Values estimated by a neural network for known or invented materials (not calculations):

When a V2Te3Au(0001) slab (P6_3/mmc) is calculated with ML-DFT-r2SCAN, the F adsorption energy (r2SCAN) is -0.02 eV.
We ran ML-r²SCAN with HSE06 band edges on a substitutional Ti impurity at the Nb site in CuNbS3 (Pnma) (remark: further charges may be stable) and found that its charge-state transition level (−1/0) referenced to the VBM is 0.06 eV.
We ran ML-r²SCAN+D4 on Sb3AsS6 (Cm) and found that its predicted energy gap is 1.10 eV.
We ran ML-DFT-r2SCAN on Ba3NaSnAs3Rh (Cm) (remark: without LO-TO splitting) and found that its maximum zone-center phonon frequency (no LO-TO splitting) is 232 cm^-1.
When a Cs3SnTe3(2 0 -1) slab (C2/c) is calculated with ML-DFT-r2SCAN, the valence band maximum below the vacuum level is 3.45 eV.
When Ge18As9S73 glass is calculated with ML-DFT-HSE06 (remark: a learned potential made the glass), the predicted E_g (without band tails) is 3.11 eV.
We ran ML-DFT-HSE06 on a native F interstitial in SrAu2F8 (P2_1/c) (remark: further charges may be stable) and found that its charge-state transition level (0/+1) referenced to the VBM is 1.05 eV.
We ran ML-r²SCAN with hybrid band edges on a-Sr2Y2O5 in contact with Si (remark: a learned potential made the glass; this method failed a lab check) and found that its electron tunneling barrier is 1.24 eV.